Predictions of a model fitted to DFT (not first-principles results).

1L MoSe2 covered by amorphous Hf0.7Ga0.3O1.85 was studied in ML-r2SCAN with hybrid band edges (remark: a learned potential made the glass; this method failed a lab check), where its electron injection barrier equals 1.5 eV. GaN covered by amorphous Al0.6Mg0.4O1.3 was studied in ML-r2SCAN with hybrid band edges (remark: a learned potential made the glass; this method failed a lab check), where its electron injection barrier equals 2.0 eV.